Properties predicted by machine learning (not first-principles results)

ML-r2SCAN run on RaB2Sb2O7 (P3, #143) finished: energy separation to the next conduction band = 1.4 eV
ML-r²SCAN+rVV10 run on Ca3F8 (P21/c, #14) finished: energy separation to the next conduction band = 0.0 eV
ML-r2SCAN run on MgWO4·H2O (Pnma, #62) finished: energy separation to the next conduction band = 0.0 eV
ML-r²SCAN+rVV10 run on PbCdBiI (R-3m, #166) finished: energy separation to the next conduction band = 0.4 eV
ML-r2SCAN run on Sr2GdNbO6 (C2/m, #12) finished: energy separation to the next conduction band = 0.2 eV
ML-r²SCAN+rVV10 run on La4H10FNO3 (P21) finished: energy separation to the next conduction band = 0.1 eV
ML-r2SCAN run on Ba5B4TeO14 (P4/mnc) finished: energy separation to the next conduction band = 0.2 eV
ML-r²SCAN+rVV10 run on CuAlICl3 (P1, #1) finished: energy separation to the next conduction band = 1.0 eV
ML-r2SCAN run on CsNb4I11 (Pmma, #51) finished: energy separation to the next conduction band = 0.0 eV
ML-r2SCAN run on LaSiZnN3 (P21/m) finished: energy separation to the next conduction band = 0.6 eV
ML-r2SCAN run on Pr(HF)(AlF4)2F (P21/m, #11) finished: energy separation to the next conduction band = 0.1 eV
ML-r²SCAN+rVV10 run on C4H14MnSe2O7 (P-1) finished: energy separation to the next conduction band = 0.2 eV
ML-r²SCAN+rVV10 run on Sr4Bi2O (P21/m, #11) finished: energy separation to the next conduction band = 0.6 eV
ML-r²SCAN+rVV10 run on In2H8NNaS6P2 (P-1, #2) finished: energy separation to the next conduction band = 0.2 eV
ML-r2SCAN run on LiTlSeO4 (P63, #173) finished: energy separation to the next conduction band = 0.2 eV
ML-r²SCAN+rVV10 run on Pu2SeI4Cl2 (I4/mmm) finished: energy separation to the next conduction band = 0.0 eV
ML-r²SCAN+rVV10 run on CsAuTe3 (I41/a) finished: energy separation to the next conduction band = 0.2 eV
ML-r2SCAN run on CsNa2BO3 (Pmmn, #59) finished: energy separation to the next conduction band = 1.1 eV
ML-r²SCAN+rVV10 run on SnS2Cl2O7F2 (P-1, #2) finished: energy separation to the next conduction band = 0.2 eV
ML-r²SCAN+rVV10 run on C2H6BrCaSe (P21/c) finished: energy separation to the next conduction band = 0.1 eV
ML-r²SCAN+rVV10 run on Sr3AcP2N (Immm) finished: energy separation to the next conduction band = 0.7 eV
ML-r²SCAN+rVV10 run on CsKSiGePt (P1, #1) finished: energy separation to the next conduction band = 0.5 eV
ML-r²SCAN+rVV10 run on Y3SeBr7 (P3m1, #156) finished: energy separation to the next conduction band = 0.1 eV
ML-r2SCAN run on Na3Sr2TaO6 (Fddd, #70) finished: energy separation to the next conduction band = 0.2 eV